These calculated values have been blurred a little, so none is exact.

Method: approximate r2SCAN+rVV10 with HSE06 band edges; property: ΔE_c (Mo0.25W0.75S2 relative to HfSe2); structure: Mo0.25W0.75S2 on HfSe2; value: about 1.4 eV.
Q: What is the approximate r2SCAN+rVV10 with HSE06 band edges ΔE_c (WTeSe relative to BiTeCl) for 1L-WTeSe/1L-BiTeCl (remark: unreliable, as it has next to no gap)? A: about 1.6 eV.
Method: approximate DFT-r2SCAN; property: activation energy of the diffusion coefficient; structure: V_Cu-mediated Ga_Cu diffusion in Cu; value: 2.2 eV.
Entry for Ge substituting for Al or Ga at the Al0.25Ga0.75As/GaAs(001) interface (2D concentration of 1.56×10¹⁴ atoms per cm²): approximate DFT-r2SCAN energy of segregation to the interface from within Al0.25Ga0.75As = about -0.04 eV.
Approximate DFT-HSE06 binding energy (E_F at midgap, positive if bound) for the Li_Ga-Zn_Ga associate in monoclinic Ga2O3: about -0.96 eV.
The approximate DFT-r2SCAN functional places the binding energy (Ga_Si′ + Cu_i′ -> (Ga_Si–Cu_i)′′, positive if bound) for Ga on Si's site next to interstitial Cu in alpha-quartz SiO2 (P3221) (remark: the host may rearrange around Ga_Si–Cu_i(-2); the host may rearrange around Cu_i(-1)) at about -0.1 eV.
The approximate DFT-r2SCAN functional places the interface segregation energy E_seg with respect to bulk Ge for Sb in place of Ge at the interface of GaAs on Ge(001) (1.55×10¹⁴ per cm²) at -0.1 eV.
Here the transition level (+4/+3) above E_v for C on O's site next to interstitial F in monoclinic ZrO2 (P21/c) (remark: C_O–F_i(+4) can rearrange into a lower defect; C_O–F_i(+3) can rearrange into a lower defect; C_O–F_i can rearrange into a lower defect) is given by approximate DFT-HSE06 as about 1.99 eV.
If you need the binding energy (Ga_Hf′′′ + Mg_Hf′′ -> (Ga_Hf–Mg_Hf)′′′′′, positive if bound) for Ga on Hf's site next to Mg on Hf's site in HfZrO4 (Pc, an ordered alloy) (remark: some electrons of Ga_Hf–Mg_Hf(-5) may be the host's own; Ga_Hf–Mg_Hf(-5) may not be converged; the host may rearrange around Ga_Hf–Mg_Hf(-5); some electrons of Ga_Hf(-3) may be the host's own; the host may rearrange around Ga_Hf(-3)), approximate DFT-HSE06 gives about -0.5 eV.
With exchange and correlation described by approximate r2SCAN+rVV10 with HSE06 band edges, the ΔE_c (CaTiO3 relative to Si) for the CaTiO3(001)/Si(110) heterojunction is -0.7 eV.
For TiAl3(112) on a 4H SiC(11-20) substrate (remark: this method failed a lab check: a barrier's change between two metals on one substrate), approximate r2SCAN+rVV10 with HSE06 band edges gives the Schottky barrier Φ_p as 1.6 eV.
If you need the double acceptor level (-1/-2) below E_c for the B_C-B_C associate in cubic diamond (C), approximate DFT-HSE06 gives 2.0 eV.
Approximate r2SCAN (Ansatz, on VASP's structure) | sample 3 of the Si/amorphous Ni0.50Si0.50 junction with Si replaced by P at site 1 of the film (neighbour shell of 1 Ni and 3 Si) | segregation energy E_seg from the bulk | about -0.55 eV
We consider Br in an interfacial interstitial site of the Si0.5Ge0.5/Ge(001) heterostructure (2D concentration of 0.78×10¹⁴ atoms per cm²) (remark: the alloy is an ordered stand-in), for which the approximate DFT-r2SCAN energy of segregation to the interface from within Si0.5Ge0.5 is about 0.12 eV.
Entry for the N_O-V_Ga associate in monoclinic GaInO4Zn (P2/m, atomically ordered alloy) (remark: the host may rearrange around N_O–v_Ga(0); the host may rearrange around v_Ga(0); v_Ga can rearrange into a lower defect): approximate DFT-HSE06 binding energy (neutral defects, positive if bound) = about 3.7 eV.
Evaluating the lowest obtained energy ΔE_min at 4.81 Å defect spacing and charge 0, measured from the closest-pair configuration for the F_O-N_O associate in ferroelectric orthorhombic HfO2 with approximate DFT-r2SCAN gives about -0.1 eV.
